a RuAl(110) contact to MoS2 monolayer was studied in ML-r2SCAN+rVV10, where its unrelaxed work of separation equals 1.6 J/m².

Interstitial H (H_i) in Ag2Al2SSe3 (C2, #5) was studied in ML-r2SCAN with HSE06 band edges (remark: further charges may be stable), where its transition level above valence band (+1/0) equals 1.6 eV.

B3Cl4NSSe3 (P4/nmm, #129) was studied in ML-r2SCAN+rVV10 (remark: without LO-TO splitting), where its highest zone-center phonon frequency equals 1484 cm-1.

Within ML-DFT (PBEsol), MnCoGe (Fmmm) is found to have a phonon-limited resistivity at 300 K of 50 μΩ cm.